A fitted model's guesses for known or invented materials.

At the ML-r2SCAN+rVV10 level, CrW2O2Se4 in Pmmn (remark: without LO-TO splitting) shows a maximum zone-center phonon frequency (no LO-TO splitting) of 649 cm⁻¹.
According to ML-r2SCAN+D3, non-crystalline Sb26As7Te67 (remark: a learned potential made the glass) has a predicted E_gap (excl. tail states) of 0.89 eV.
According to ML-r2SCAN, amorphous Hf59La28Pb13 oxide (remark: a learned potential made the glass) has a static relative permittivity εr of 21.8.
At the ML-r2SCAN level, the TiZr5C6(10-1) surface in C2/m shows a surface energy γ of 1.71 J m⁻².
At the ML-r2SCAN level, Ni2NbAu in P6_3/mmc shows an unscreened plasma frequency of 2.92 eV.
At the ML-LDA level, LaMg34B70 in P6/m shows a formation enthalpy of -0.15 eV/atom.
According to ML-r2SCAN+rVV10, Cs3KTh2Te6 in C2/m has an electron band mass of 0.82 m0.
At the ML-r2SCAN level, Ga5TaNi6 in P4/mmm shows an unscreened plasma frequency of 4.97 eV.